{"formula": "Pm-3m NbIr3(110) on R-3c NdAlO3(01-12)", "xc": "ML-r2SCAN+rVV10", "remark": "this method failed a lab check", "work of separation [J/m²]": 2.42}
{"formula": "Rh(111)/HoTl(110), coincidence cell 3", "xc": "ML-r2SCAN+rVV10", "remark": "this method failed a lab check", "work of separation [J/m²]": 3.91}
{"formula": "CdBr2(0001) [4H polytype]/SnTe(100)", "xc": "ML-r2SCAN+rVV10", "remark": "this method failed a lab check", "work of separation [J/m²]": 0.21}
{"formula": "Ti3Al(10-10)/Ba3V2O8(0001)", "xc": "ML-r2SCAN+rVV10", "remark": "this method failed a lab check", "work of separation [J/m²]": 1.38}
{"formula": "Fm-3m LiF(100) on Pnma SrGd2O4(001)", "xc": "ML-r2SCAN+rVV10", "remark": "this method failed a lab check", "work of separation [J/m²]": 0.61}
{"formula": "SrTl(110)/Al(100)", "xc": "ML-r2SCAN+rVV10", "remark": "this method failed a lab check", "work of separation [J/m²]": 1.47}
{"formula": "HoTe(100)/Co2MnGa(110), coincidence cell 3", "xc": "ML-r2SCAN+rVV10", "remark": "this method failed a lab check", "work of separation [J/m²]": 2.01}
{"formula": "PtTe(0001)/rhombohedral BaTiO3(11-20)", "xc": "ML-r2SCAN+rVV10", "remark": "this method failed a lab check", "work of separation [J/m²]": 0.37}
{"formula": "P-3m1 Ta2C(0001) on Pm-3m K3OI(100), fit 2", "xc": "ML-r2SCAN+rVV10", "remark": "this method failed a lab check", "work of separation [J/m²]": 1.76}
{"formula": "Ag(110)/MgF2(100)", "xc": "ML-r2SCAN+rVV10", "remark": "this method failed a lab check", "work of separation [J/m²]": 0.37}
{"formula": "Sm2O2S(01-11)/CuGaS2(110)", "xc": "ML-r2SCAN+rVV10", "remark": "this method failed a lab check", "work of separation [J/m²]": 0.76}
{"formula": "Te4O9(0001)/MgH2(100), coincidence cell 2", "xc": "ML-r2SCAN+rVV10", "remark": "this method failed a lab check", "work of separation [J/m²]": 0.58}
{"formula": "RuO2(110)/ZnO(10-10)", "xc": "ML-r2SCAN+rVV10", "remark": "this method failed a lab check", "work of separation [J/m²]": 1.21}
{"formula": "Bi12GeO20(110)/cubic perovskite RbGeCl3(110)", "xc": "ML-r2SCAN+rVV10", "remark": "this method failed a lab check", "work of separation [J/m²]": 0.41}
{"formula": "tetragonal GeO2(100)/Bi2Te2Se(0001)", "xc": "ML-r2SCAN+rVV10", "remark": "this method failed a lab check", "work of separation [J/m²]": 0.24}
{"formula": "LuRh2(110)/Sc2Se3(001)", "xc": "ML-r2SCAN+rVV10", "remark": "this method failed a lab check", "work of separation [J/m²]": 1.93}